formula & method & remark & DC dielectric constant \\
\hline
amorphous Si47Ga53 & ML-DFT-r2SCAN & a learned potential made the glass & 18 \\
amorphous Al65Mg35 oxide & ML-DFT-r2SCAN & a learned potential made the glass & 9 \\
amorphous germanium-selenium-sulfur (14 at.% Ge, 36 at.% Se and 50 at.% S) & ML-DFT-r2SCAN & a learned potential made the glass & 6.1 \\
amorphous Si₂₆.₂P₇.₄B₃.₃O₃₇.₂N₂₅.₈ & ML-DFT-r2SCAN & a learned potential made the glass & 5.5 \\